Estimated by a model fitted to DFT

At the estimated hybrid DFT (HSE06) level, Pt on Si's site next to interstitial N in diamond cubic Si (Fd-3m) shows an E_bind (positive = bound) for (Pt_Si-N_i)^{0} from Pt_Si^{0} + N_i^{0} of 1.47 eV.
According to ML-estimated hybrid DFT (HSE06), Te_i migration in β-silicon nitride (q = +2) has a migration barrier of 0.27 eV.
According to ML-predicted hybrid DFT (HSE06), a Li substitutional on Si neighboring a K interstitial (Li_Si–K_i) in α-quartz silica has an E_bind (positive = bound) for (Li_Si-K_i)^{-1} from Li_Si^{-2} + K_i^{+1} of 3.29 eV.
At the ML-estimated hybrid DFT (HSE06) level, Al on Ge's site next to Ca on Ge's site in α-quartz GeO2 (P3121) shows an E_bind (positive = bound) for (Al_Ge-Ca_Ge)^{+1} from Al_Ge^{0} + Ca_Ge^{+1} of 1.76 eV.
At the ML-estimated hybrid DFT (HSE06) level, a Li substitutional on In neighboring a N substitutional on P (Li_In–N_P) in zinc blende indium phosphide shows an E_bind (positive = bound) for (Li_In-N_P)^{-1} from Li_In^{-1} + N_P^{0} of 0.35 eV.
According to ML-estimated hybrid DFT (HSE06), a Be substitutional neighboring a Ni substitutional (Be_C–Ni_C) in diamond (carbon) has an E_bind (positive = bound) for p-type limit, E_F = E_v of 6.2 eV.
According to surrogate DFT (r2SCAN), Mg-vacancy-assisted migration of Mg-site Sr in rock salt magnesium oxide (q = -2) has a migration barrier of 2.37 eV.
At the ML-predicted hybrid DFT (HSE06) level, B on Sc's site next to Ca on Sc's site in cubic Sc2O3 (Ia-3) shows an E_bind (positive = bound) for (B_Sc-Ca_Sc)^{+1} from B_Sc^{+1} + Ca_Sc^{0} of 1.07 eV.
At the estimated hybrid DFT (HSE06) level, a Se substitutional on O neighboring an O interstitial (Se_O–O_i) in hexagonal lanthanum oxide (P-3m1) shows an E_bind (positive = bound) for (Se_O-O_i)^{0} from Se_O^{0} + O_i^{0} of 0.87 eV.
At the ML-estimated hybrid DFT (HSE06) level, a Ga substitutional on Ca neighboring a Ta substitutional on Ca (Ga_Ca–Ta_Ca) in fluorite calcium fluoride (remark: shallow levels aren't counted) shows a transition level ε(+2/0) measured from the VBM of 6.69 eV.
At the surrogate hybrid DFT (HSE06) level, Se on Si's site next to interstitial vanadium (V, which isn't a vacancy) in zinc-blende SiGe (F-43m) (an ordered alloy) (remark: shallow levels aren't counted) shows a transition level ε(+2/+1) measured down from the CBM of 0.91 eV.
According to surrogate hybrid DFT (HSE06), Mg on Hf's site next to S on O's site in HfO2 (Pca21) (remark: shallow levels aren't counted) has a transition level ε(+4/+2) measured down from the CBM of 4.48 eV.
At the ML-predicted hybrid DFT (HSE06) level, O-vacancy-assisted migration of O-site Te in rutile titanium dioxide (q = +2) shows a migration barrier of 2.17 eV.
According to surrogate hybrid DFT (HSE06), an Ag substitutional on B neighboring a Ca substitutional on B (Ag_B–Ca_B) in c-boron nitride has an E_bind (positive = bound) for (Ag_B-Ca_B)^{-1} from Ag_B^{0} + Ca_B^{-1} of 1.26 eV.
At the estimated hybrid DFT (HSE06) level, Ca on Zr's site next to a vacancy of Zr in monoclinic ZrO2 (P21/c) shows an E_bind (positive = bound) for n-type limit, E_F = E_c of -1.05 eV.
According to ML-predicted DFT (r2SCAN), S migration by the vacancy mechanism in Y2O3 (Ia-3) (bixbyite, on O's site, paired with a vacancy of O, charge 0) has a migration barrier of 2.76 eV.
According to surrogate hybrid DFT (HSE06), H_i migration in rhombohedral lanthanum aluminate (q = +1) has a migration barrier of 0.81 eV.
According to ML-predicted hybrid DFT (HSE06), a P substitutional on Si neighboring a Sc substitutional on C (P_Si–Sc_C) in 3C-silicon carbide has an E_bind (positive = bound) for p-type limit, E_F = E_v of 0.03 eV.
According to ML-predicted hybrid DFT (HSE06), a C substitutional on O neighboring a Ca substitutional on Zn (C_O–Ca_Zn) in wurtzite zinc oxide (P6_3mc) has an E_bind (positive = bound) for (C_O-Ca_Zn)^{+2} from C_O^{+2} + Ca_Zn^{0} of 0.31 eV.
According to ML-predicted hybrid DFT (HSE06), a Cu substitutional on Zr neighboring a Ga substitutional on Hf (Cu_Zr–Ga_Hf) in HfZrO4 (HZO) (Pc) (ordered alloy) (remark: shallow levels aren't counted) has a transition level ε(0/-1) measured from the VBM of 1.06 eV.
At the ML-estimated DFT (r2SCAN) level, Cr_i migration in garnet YAG (q = +1) shows a migration barrier of 0.57 eV.
According to ML-hybrid DFT (HSE06), a C substitutional on As neighboring a Ta substitutional on Ga (C_As–Ta_Ga) in zinc blende gallium arsenide has an E_bind (positive = bound) for (C_As-Ta_Ga)^{-1} from C_As^{-1} + Ta_Ga^{0} of 0.12 eV.
At the ML-estimated hybrid DFT (HSE06) level, a vacancy of N next to interstitial Mn in wurtzite AlN (P63mc) (remark: shallow levels aren't counted) shows a transition level ε(+3/+2) measured from the VBM of 1.18 eV.
According to estimated DFT (r2SCAN), Ta_i migration in tetragonal tin monoxide (q = +5) has a migration barrier of 1.37 eV.
At the ML-predicted hybrid DFT (HSE06) level, a Sb substitutional on Si neighboring a F interstitial (Sb_Si–F_i) in hafnon (hafnium silicate) (remark: shallow levels aren't counted) shows a transition level ε(0/-2) measured from the VBM of 5.11 eV.
At the ML-estimated hybrid DFT (HSE06) level, As migration by the vacancy mechanism in Al2O3 (R-3c) (corundum, on O's site, paired with a vacancy of O, charge -1) shows a migration barrier of 4.86 eV.
At the surrogate hybrid DFT (HSE06) level, a La substitutional on Cu neighboring a Nb substitutional on Cu (La_Cu–Nb_Cu) in Cu2O (cuprous oxide) (Pn-3m) (remark: shallow levels aren't counted) shows a transition level ε(+4/+3) measured from the VBM of 0.16 eV.
At the ML-estimated hybrid DFT (HSE06) level, a Se substitutional on N neighboring a Na interstitial (Se_N–Na_i) in hexagonal gallium nitride shows an E_bind (positive = bound) for (Se_N-Na_i)^{+2} from Se_N^{+1} + Na_i^{+1} of -0.35 eV.
According to ML-estimated hybrid DFT (HSE06), a Ge substitutional on Sn neighboring a Ge substitutional on Sn (Ge_Sn–Ge_Sn) in rutile tin dioxide has an E_bind (positive = bound) for (Ge_Sn-Ge_Sn)^{0} from Ge_Sn^{0} + Ge_Sn^{0} of -0.06 eV.
According to ML-hybrid DFT (HSE06), a W substitutional on Ga neighboring a Zr substitutional on Ga (W_Ga–Zr_Ga) in beta-gallium oxide has an E_bind (positive = bound) for Fermi level at the host's own trapped hole's level of -2.2 eV.
According to ML-estimated hybrid DFT (HSE06), a Nb substitutional on In neighboring a vanadium interstitial in InGaZnO4 (IGZO) (P2/m) (ordered alloy) (remark: shallow levels aren't counted) has a transition level ε(+5/+4) measured from the VBM of 1.48 eV.
According to surrogate hybrid DFT (HSE06), a B substitutional on In neighboring a Be substitutional on Ga (B_In–Be_Ga) in CuAu-type InGaAs2 (ordered alloy) has an E_bind (positive = bound) for (B_In-Be_Ga)^{-1} from B_In^{0} + Be_Ga^{-1} of -0.11 eV.